These calculated values have been blurred a little, so none is exact

HfZrO4 in Pc, Ga on Hf's site next to Ta on Hf's site, an ordered alloy by approximate HSE06 -> acceptor ionization energy (0/-1) 4.64 eV
m-HfO2, Sr_Hf-In_Hf complex by approximate HSE06 (remark: the host may rearrange around In_Hf–Sr_Hf(-1)) -> (-1/-3) level relative to the valence band maximum 1.95 eV